Surrogate-model predictions for possibly hypothetical materials (not simulated directly)

We ran ML-r2SCAN+rVV10 on amorphous Ge28Sb34Te38 (remark: a learned potential made the glass) and found that its Young's modulus is 28.9 GPa.
When a chromium dopant on a zinc site in Cd3ZnTe4 in P-43m is calculated with ML-r2SCAN+rVV10 with HSE06 band edges (remark: further charges may be stable), the transition level above valence band (0/-1) is 1.31 eV.
When LiMg2BiTe in I212121 is calculated with ML-r2SCAN+rVV10, the hole mass is 0.68 m_e.
We ran ML-r2SCAN+rVV10 with HSE06 band edges on interstitial sodium in NaLuSe2 in I-42d (remark: further charges may be stable) and found that its transition level above valence band (+1/0) is 3.10 eV.